Neural-network predictions for real and hypothetical materials (not first-principles results):

[ML-r2SCAN+rVV10] Cr(110) on antifluorite-structured Li2O(111) (remark: this method failed a lab check): work of adhesion (at most twice the metal's surface energy) = 0.58 J/m²
[ML-r2SCAN+rVV10] Au(001) on fluorite-structured NiSi2(111) (remark: this method failed a lab check): work of adhesion (at most twice the metal's surface energy) = 2.45 J/m²
[ML-r2SCAN+rVV10] Ti(0001) on Ti-terminated 211 MAX-structured Ti2AlC(0001) (remark: this method failed a lab check): work of adhesion (at most twice the metal's surface energy) = 4.46 J/m²
[ML-r2SCAN+rVV10] K(110) on thortveitite-structured Sc2Si2O7(110) (remark: this method failed a lab check): work of adhesion (at most twice the metal's surface energy) = 0.259 J/m²
[ML-r2SCAN+rVV10] CuPd(110) on anti-CdI2-structured Nb2C(01−12) (remark: this method failed a lab check): work of adhesion (at most twice the metal's surface energy) = 3.60 J/m²
[ML-r2SCAN+rVV10] RuAl(110) on rutile-structured SnO2(101) (remark: this method failed a lab check): work of adhesion (at most twice the metal's surface energy) = 2.59 J/m²
[ML-r2SCAN+rVV10] NiAl(110) on Ti-terminated tetragonal perovskite-structured PbTiO3(100) (remark: this method failed a lab check): work of adhesion (at most twice the metal's surface energy) = 1.24 J/m²
[ML-r2SCAN+rVV10] Pb(111) on LaAlO3(11−20) (rhombohedral perovskite structure) (remark: this method failed a lab check): work of adhesion (at most twice the metal's surface energy) = 0.51 J/m²
[ML-r2SCAN+rVV10] Cd(0001) on olivine-structured Mg2SiO4(100) (remark: this method failed a lab check): work of adhesion (at most twice the metal's surface energy) = 0.66 J/m²
[ML-r2SCAN+rVV10] AgMg(110) on rock salt-structured TaC(001) (remark: this method failed a lab check): work of adhesion (at most twice the metal's surface energy) = 1.68 J/m²
[ML-r2SCAN+rVV10] K(110) on wurtzite-structured BeO(10−10) (remark: this method failed a lab check): work of adhesion (at most twice the metal's surface energy) = 0.191 J/m²
[ML-r2SCAN+rVV10] Nb(110) on Nb-terminated 211 MAX-structured Nb2AlC(0001) (remark: this method failed a lab check): work of adhesion (at most twice the metal's surface energy) = 4.88 J/m²